Surrogate-model predictions

[ML-estimated HSE06] monoclinic HfO2, nearest-neighbour configuration of the Sc-on-Hf substitution and substitutional As on the O site (remark: shallow levels aren't counted): depth of the +4/+2 level below the CBM = 3.73 eV
[ML-estimated HSE06] CuAu-I ordered InGaAs2 (P-4m2), Fe on Ga's site next to Mo on In's site, an ordered alloy (remark: shallow levels aren't counted): +1/0 thermodynamic level below the CBM = 0.52 eV
[ML-estimated HSE06] α-quartz SiO2, vacancy of Si next to interstitial H (remark: shallow levels aren't counted): +1/0 transition level relative to the CBM (downward) = 5.58 eV
[ML-estimated HSE06] Si2N2O (Cmc21), substitutional Li on the Si site as a nearest neighbour of Al occupying one Si site (remark: shallow levels aren't counted): CBM-referenced depth of ε(-2/-3) = 3.4 eV
[ML-predicted HSE06] rhombohedral LaAlO3, nearest-neighbour configuration of the Fe-on-La substitution and one C atom in place of a host Al atom (remark: shallow levels aren't counted): +4/+3 transition level relative to the CBM (downward) = 5.17 eV
[surrogate HSE06] β-Ga2O3, one Hf atom in place of a host Ga atom and I substituting for O side by side (remark: shallow levels aren't counted): transition level below conduction band (+3/+2) = 3.81 eV
[ML-estimated HSE06] zinc-blende GaP, O on P's site next to interstitial Co (remark: shallow levels aren't counted): 0/-1 transition level relative to the CBM (downward) = 0.04 eV
[surrogate HSE06] InGaZnO4 (P2/m), Zn on Ga's site next to a vacancy of Zn, an ordered alloy (remark: shallow levels aren't counted): transition level below conduction band (-2/-3) = 1.31 eV
[ML-estimated HSE06] 4H-SiC (P63mc), Au on C's site next to a vacancy of C (remark: shallow levels aren't counted): +2/+1 thermodynamic level below the CBM = 2.46 eV
[estimated HSE06] wurtzite GaN, substitutional Ag on the Ga site paired with one Mn atom in an interstitial position at nearest-neighbour distance (remark: shallow levels aren't counted): energy of the 0/-1 transition below the conduction band bottom = 0.53 eV
[ML-HSE06] Si-I, substitutional Sb on the Si site next to the Co_i defect (remark: shallow levels aren't counted): +1/0 level below the conduction band minimum = 0.16 eV
[ML-HSE06] wurtzite AlN, Be at a site normally held by Al and Mo at a site normally held by Al on neighbouring sites (remark: shallow levels aren't counted): energy of the 0/-1 transition below the conduction band bottom = 1.72 eV
[ML-estimated HSE06] cubic ZnSe, Cr_i defect adjacent to a single Zr atom replacing Zn (remark: shallow levels aren't counted): E_C − ε(+1/0) = 0.59 eV
[surrogate HSE06] h-BN, Si at a B site paired with W on the B site (remark: shallow levels aren't counted): transition level below conduction band (+2/+1) = 3.2 eV
[estimated HSE06] zinc-blende InP (F-43m), 1NN complex of one C atom in place of a host P atom with Ni at a site normally held by In (remark: shallow levels aren't counted): 0/-1 thermodynamic level below the CBM = 0.82 eV
[estimated HSE06] wurtzite ZnO, 1NN complex of a single As atom replacing O with one F atom in place of a host O atom (remark: shallow levels aren't counted): energy of the +1/0 transition below the conduction band bottom = 1.36 eV